# Output of a DFT surrogate (not simulated directly)

amorphous As₂₅Ge₂₃Se₅₂
functional: ML-r2SCAN+rVV10
remark: a learned potential made the glass
mean coordination number ⟨r⟩: 3

amorphous Si₈₄N₁₃O₃ (2.291 g/cc)
functional: ML-r2SCAN+rVV10
remark: a learned potential made the glass; the potential biases the coordination
mean coordination number ⟨r⟩: 4

amorphous Si₂₄H₆₄C₁₂ (2.097 g/cc)
functional: ML-r2SCAN+rVV10
remark: a learned potential made the glass; the potential biases the coordination
mean coordination number ⟨r⟩: 4

amorphous Fe69B19Hf6Co6
functional: ML-DFT-r2SCAN
remark: a learned potential made the glass
mean coordination number ⟨r⟩: 12